Rough figures, taken from calculations and perturbed at random.

What does approximate DFT-HSE06 give for the E<sub>b</sub> (isolated defects minus complex) for neutral pair from neutral constituents of La on Al's site next to Y on Al's site in alpha-Al2O3 (R-3c)? -0.09 eV.
The predicted E<sub>b</sub> (isolated defects minus complex) for Sc<sub>Si</sub> (q = -1) + V<sub>C</sub> (q = +1) ⇌ (Sc<sub>Si</sub>-V<sub>C</sub>) (q = 0) for the vacancy-Sc pair (VC–ScSi) in 4H-SiC, using approximate DFT-HSE06, is about 2.3 eV.
The band offset CBM(Si) − CBM(Si<sub>0.75</sub>Ge<sub>0.25</sub>) for the interface of Si on Si0.75Ge0.25(001) (remark: the alloy is an ordered stand-in), according to approximate DFT-HSE06, is -0.1 eV.
With approximate r²SCAN with hybrid band edges, the band offset VBM(GaN) − VBM(Al<sub>0.8</sub>La<sub>0.2</sub>O<sub>1.29</sub>N<sub>0.14</sub>) for the interface between a-Al<sub>0.8</sub>La<sub>0.2</sub>O<sub>1.29</sub>N<sub>0.14</sub> and GaN (remark: a learned potential made the glass) is 0.75 eV.
If approximate DFT-HSE06 is used for the vacancy-S pair (VN–SN) in AlN, the resulting E<sub>c</sub> − ε(0/−1) is 0.41 eV.
What does approximate DFT-HSE06 give for the E<sub>b</sub> (isolated defects minus complex) for neutral pair from neutral constituents of N on O's site next to Si on Hf's site in HfZrO4 (Pc, an ordered alloy)? about 0.49 eV.
We consider the W<sub>0.25</sub>Mo<sub>0.75</sub>S<sub>2</sub>/ZrS<sub>2</sub> vdW heterojunction (remark: this method failed a lab check: barrier for holes), for which the approximate r²SCAN+rVV10 with HSE06 band edges band offset VBM(ZrS<sub>2</sub>) − VBM(Mo<sub>0.75</sub>W<sub>0.25</sub>S<sub>2</sub>) is about -0.89 eV.
The approximate DFT-r2SCAN ε(+2/+1) − E<sub>v</sub> for the O-F pair (O<sub>i</sub>–F<sub>O</sub>) in cubic Y<sub>2</sub>O<sub>3</sub> (Ia-3) (remark: the host may rearrange around F_O–O_i(+2); the host may rearrange around F_O–O_i(+1)) is about -0.81 eV.
Approximate r²SCAN+rVV10 with HSE06 band edges | tetragonal Ba<sub>2</sub>ZrS<sub>4</sub>(110) deposited on rhombohedral RbHoS<sub>2</sub>(0001) (remark: 4f levels left out) | band offset VBM(Ba<sub>2</sub>ZrS<sub>4</sub>) − VBM(RbHoS<sub>2</sub>) | about -1.13 eV
For WSTe on PdSe2, the band offset CBM(WSTe) − CBM(PdSe<sub>2</sub>) at the approximate r²SCAN+rVV10 with HSE06 band edges level of theory is about 0.60 eV.
We consider Sn migration by the vacancy mechanism in BAs (F-43m, zinc-blende, on B's site, paired with a vacancy of B, charge -2) (remark: The r2SCAN search in 216 sites also met a path whose top is at only about 3.6 eV), for which the approximate DFT-r2SCAN highest transition state energy for dopant hopping is about 1.58 eV.
The value we adopt for the approximate DFT-r2SCAN energy of segregation per defect of the Ru (10-14) grain boundary with substitutional S at the loose site is about -1.2 eV.
